Surrogate-model predictions

| formula | symmetry | case | method | result |
|---|---|---|---|---|
| Al | Fm-3m | Ni migration by the vacancy mechanism, fcc, on Al's site, paired with a vacancy of Al | ML-DFT (r2SCAN) | migration barrier 0.87 eV |
| monoclinic HfO2 | P21/c | Na on Hf's site next to W on Hf's site | ML-hybrid DFT (HSE06) | complex binding energy ((Na_Hf-W_Hf)′′ from Na_Hf′′′ + W_Hf^•, > 0 is attractive) 0.98 eV |
| Cu2O | Pn-3m | Si migration by the interstitial mechanism, cuprite, charge +2 | estimated DFT (r2SCAN) | migration barrier 0.91 eV |
| lanthanum oxide (La2O3) | P-3m1 | I_i diffusion, hexagonal, +1 charge state | ML-predicted DFT (r2SCAN) | migration barrier 0.88 eV |